Values estimated by a neural network for real and hypothetical materials:

* InSb (indium antimonide) (F-43m), W-on-Sb substitution, growth conditions most conducive to defect formation: ML-r2SCAN+rVV10 with HSE06 band edges (remark: further charges may be stable) formation energy (charge 0, Fermi level at VBM) 3.19 eV
* Hf₃TiO₈ (hafnium titanium oxide) (P-1), Nb-on-Hf substitution, growth conditions most conducive to defect formation: ML-r2SCAN with HSE06 band edges (remark: further charges may be stable) formation energy (charge 0, Fermi level at VBM) 1.07 eV
* Y₃ONS₂ (C2/m), Ce-on-Y substitution, growth conditions most conducive to defect formation: ML-r2SCAN with HSE06 band edges (remark: further charges may be stable) formation energy (charge 0, Fermi level at VBM) 0.92 eV
* CaAg2S2 (P-3m1), S vacancy, in the growth that favours it most: ML-r2SCAN with HSE06 band edges (remark: further charges may be stable) formation energy (charge 0, Fermi level at VBM) 1.99 eV